Estimated by a model fitted to DFT

[ML-HSE06] polar orthorhombic HfO2, 1NN complex of Ni occupying one Hf site with a single Si atom replacing Hf (remark: shallow levels aren't counted): E(-2/-3) − E_VBM = 5.1 eV
[ML-estimated HSE06] α-Al2O3 (space group R-3c), nearest-neighbor pair of Mg replacing an Al atom and substitutional Mg on the Al sublattice: binding energy (attraction positive) for Mg_Al(-1) + Mg_Al(0) → Mg_Al–Mg_Al(-1) = 0.25 eV
[estimated r2SCAN] SiC (space group P63mc), interstitial Co diffusion, 4H, charge 0: migration barrier = 1.45 eV
[ML-HSE06] baddeleyite (ZrO2), complex of strontium on the zirconium site and tungsten replacing a zirconium atom: binding energy (positive if they attract) (Sr_Zr(0) + W_Zr(+2) → Sr_Zr–W_Zr(+2)) = 0.33 eV